Machine-learning estimates, not calculations

{"compound": "bixbyite In2O3", "space_group": "Ia-3", "system": "La on In's site next to Si on In's site", "method": "surrogate HSE06", "remark": "shallow levels aren't counted", "transition level above valence band (+2/+1) [eV]": 0.44}
{"compound": "alpha-Al₂O₃", "system": "Ca-on-Al substitution adjacent to an I-on-O substitution", "method": "surrogate HSE06", "remark": "shallow levels aren't counted", "transition level above valence band (+3/+2) [eV]": 0.56}
{"compound": "diamond-cubic Ge", "space_group": "Fd3̄m, #227", "system": "Re at a substitutional site adjacent to S at a substitutional site", "method": "ML-predicted HSE06", "remark": "shallow levels aren't counted", "transition level above valence band (+3/+1) [eV]": 0.08}
{"compound": "2H-MoS₂", "system": "Ge-on-Mo substitution adjacent to a Ta-on-Mo substitution", "method": "ML-estimated HSE06", "remark": "shallow levels aren't counted", "transition level above valence band (-1/-2) [eV]": 0.68}
{"compound": "MgO", "space_group": "Fm-3m", "system": "Zn on Mg's site next to interstitial Cr", "method": "estimated HSE06", "remark": "shallow levels aren't counted", "transition level above valence band (+3/+2) [eV]": 1.78}
{"compound": "cubic Sc₂O₃", "space_group": "Ia3̄, #206", "system": "Cl-on-O substitution adjacent to H in an interstitial position", "method": "estimated HSE06", "remark": "shallow levels aren't counted", "transition level above valence band (+2/0) [eV]": 3.55}
{"compound": "wurtzite GaN", "space_group": "P63mc", "system": "interstitial Co next to interstitial K", "method": "surrogate HSE06", "remark": "shallow levels aren't counted", "transition level above valence band (+3/+2) [eV]": 0.9}
{"compound": "monoclinic HfO2", "space_group": "P21/c", "system": "B on Hf's site next to Li on Hf's site", "method": "surrogate HSE06", "remark": "shallow levels aren't counted", "transition level above valence band (+2/+1) [eV]": 0.58}
{"compound": "hexagonal BN", "system": "W-on-B substitution adjacent to an Y-on-B substitution", "method": "estimated HSE06", "remark": "shallow levels aren't counted", "transition level above valence band (+3/+2) [eV]": 0.92}
{"compound": "alpha-quartz SiO₂", "system": "Sn-on-Si substitution adjacent to a Sn-on-Si substitution", "method": "surrogate HSE06", "remark": "shallow levels aren't counted", "transition level above valence band (-1/-2) [eV]": 6.69}
{"compound": "diamond cubic Si", "space_group": "Fd-3m", "system": "interstitial F next to interstitial Fe", "method": "ML-predicted HSE06", "remark": "shallow levels aren't counted", "transition level above valence band (+1/0) [eV]": 0.33}
{"compound": "β-Ga2O3", "space_group": "C2/m", "system": "N on O's site next to P on Ga's site", "method": "ML-HSE06", "remark": "shallow levels aren't counted", "transition level above valence band (+3/+2) [eV]": 0.83}
{"compound": "CaF2", "space_group": "Fm-3m", "system": "Ga on F's site next to N on F's site", "method": "estimated HSE06", "remark": "shallow levels aren't counted", "transition level above valence band (+4/+3) [eV]": 1.96}
{"compound": "2H-AlN", "system": "Nb-on-Al substitution adjacent to Fe in an interstitial position", "method": "ML-HSE06", "remark": "shallow levels aren't counted", "transition level above valence band (+3/+2) [eV]": 1.86}
{"compound": "hexagonal La₂O₃", "system": "S-on-O substitution adjacent to Ni in an interstitial position", "method": "surrogate HSE06", "remark": "shallow levels aren't counted", "transition level above valence band (+4/+2) [eV]": 1.74}
{"compound": "4H-SiC", "system": "N-on-C substitution adjacent to a Ti-on-C substitution", "method": "ML-estimated HSE06", "remark": "shallow levels aren't counted", "transition level above valence band (+1/0) [eV]": 2.65}